Read every value below as a machine-learned estimate of what the stated method would give, not as a calculation or measurement. Some random noise has been added.

Result for W(110) on TaN-terminated tungsten carbide-structured TaN(101̄1) with an amount of Mg equivalent to 0.42 ML where the two meet (remark: not checked against measurements), estimated r²SCAN level, relaxed interfacial work of separation: 2.2 J m⁻².
Applied to a layer of Au(001) on a substrate of MoO₂(010) with 1/3 ML of Si sandwiched between them (remark: not checked against measurements), estimated r²SCAN gives the interfacial work of separation as 0.48 J m⁻².
If you need the work of separation (relaxed, with the impurity staying on whichever surface gives the lower energy) for Pd₂Si(101̄1) coated with Sn(100), with 11.0 atoms of C per square nanometre at the boundary (remark: this method has passed no lab check, and failed one on pairs that react), estimated r2SCAN+rVV10 gives 0.94 J m⁻².
Here the interfacial work of separation (both surfaces relaxed, impurity retained by the one that binds it more strongly) for an interface holding 9.4 H atoms per square nanometre between CoAl(110) and V-terminated VB₂(0001) (remark: not checked against measurements) is given by estimated r²SCAN as 3.1 J m⁻².
The value we adopt for the estimated r2SCAN+rVV10 film-substrate work of separation (including relaxation, with the impurity remaining on the surface where it is more stable) of an interface holding Cl at a dose of 3.0e14 cm^-2 between Pt(001) and IrO₂(110) (remark: this method has passed no lab check, and failed one on pairs that react) is 1.6 J m⁻².
Question: For B-terminated ReB₂(0001) coated with Cu(111), with Ti at an areal density of 7.9 nm^-2 at the boundary (remark: this method has passed no lab check, and failed one on pairs that react), what is the relaxed work of separation in estimated r2SCAN+rVV10? Answer: 3.5 J m⁻².
In this work, the impurity-modified work of separation for an interface holding F at an areal density of 4.2 nm^-2 between Sn(100) and LiF(001) (remark: this method failed a lab check: a work of adhesion's change between two substrates) at the estimated r2SCAN+rVV10 level is 0.3 J m⁻².
The estimated r2SCAN+rVV10 data give the interfacial work of separation (both surfaces relaxed, impurity retained by the one that binds it more strongly) for Co(0001) on TiN(110) with an amount of N equivalent to 0.25 ML trapped beneath the film (remark: this method has passed no lab check, and failed one on pairs that react) as 2.6 J m⁻².
Estimated r²SCAN relaxed work of separation for the NiAl(110)/Si-terminated Ti₃SiC₂(0001) stack with 7.8e14 atoms/cm² of S between the layers (remark: not checked against measurements): 0.3 J m⁻².
The estimated r²SCAN separation energy per unit area (after relaxation, impurity kept on the side that minimizes the energy) for the Ga(010)/CoSi(001) interface with 4.2 atoms/nm² of F (remark: not checked against measurements) is 1.5 J m⁻².
Entry for the Pt(111)-on-SrMoO₄(001) interface carrying Cl at 10.3 atoms per nm² (remark: this method failed a lab check: a work of adhesion's change between two substrates): estimated r2SCAN+rVV10 interfacial work of separation = 0.3 J m⁻².
Estimated r2SCAN+rVV10 predicts the relaxed separation work (lower of the values for leaving the impurity on the film or on the substrate) for TiAl(101) bonded to TaN-terminated Ta₂N(112̄1) with 1.1e15 H atoms per square centimetre in between (remark: this method has passed no lab check, and failed one on pairs that react) to be 2.5 J m⁻².
